To the reader: each result here is what a machine-learned model estimates the named functional would give, not a calculation or measurement. Some random noise has been added.

This section concerns an extra Na atom between lattice sites at the Pt<sub>2</sub>Si/Si (111) interface (remark: an idealized interface), whose interface segregation energy in ML-estimated r2SCAN meta-GGA is about -1.1 eV.
Density functional theory with ML-estimated HSE06 hybrid DFT puts the binding energy (positive if they attract) (between neutral defects) for Na on Si's site next to P on C's site in 4H-SiC (P63mc) at 3.4 eV.
The table lists the ML-estimated r2SCAN meta-GGA interfacial work of separation for Al-ended Ti<sub>2</sub>AlN (0001) coated with Co (0001), with an amount of F equivalent to 1/2 ML at the boundary (remark: not checked against measurements) as 2.92 J m⁻².
Note on a single Zr interstitial in the interfacial region of a-Dy<sub>2</sub>O<sub>3</sub>/SiGe (001) (remark: an idealized interface; a learned potential made the glass): dopant segregation energy (positive if the dopant prefers the semiconductor interior to every interface site) with ML-estimated r2SCAN meta-GGA is about -5.9 eV.
The separation energy per unit area (after relaxation, impurity kept on the side that minimizes the energy) obtained with ML-estimated r2SCAN+rVV10 for the Sn (100)-on-V-ended V<sub>2</sub>AlC (0001) interface carrying 1.2e15 atoms/cm² of S (remark: this method has passed no lab check, and failed one on pairs that react) is about 0.4 J m⁻².
With ML-estimated r2SCAN+rVV10, the separation energy per unit area (after relaxation, impurity kept on the side that minimizes the energy) for an overlayer of Al (111) on V-ended VB<sub>2</sub> (0001) with 1.1e15 atoms/cm² of H at the buried interface (remark: this method has passed no lab check, and failed one on pairs that react) is 1.7 J m⁻².
In ML-estimated HSE06 hybrid DFT, the binding energy (positive if they attract) (between neutral defects) associated with Re on Si's site next to Zr on Ge's site in zinc-blende SiGe (F-43m, an ordered alloy) is about 2.1 eV.
If you need the neutral-interstitial binding energy for the vacancy-centred In3V cluster in diamond-cubic Ge (Fd-3m, No. 227) after capturing one Fe atom in an interstitial position, ML-estimated HSE06 hybrid DFT gives 2.0 eV.
If you need the energy of segregation (dopant at the optimal interface site minus dopant in the semiconductor) for Sc at an interstitial site at the junction of Ti<sub>5</sub>Si<sub>3</sub> (Mn5Si3 type) and Ge (001) (remark: an idealized interface), ML-estimated r2SCAN meta-GGA gives -2.2 eV.
